Crystal & Space group & System & Theory & Surface energy per unit area [J m⁻²] \\
\hline
Na$_{3}$BP$_{2}$ & No. 47 & (001) surface & ML-r2SCAN+rVV10 & 0.40 \\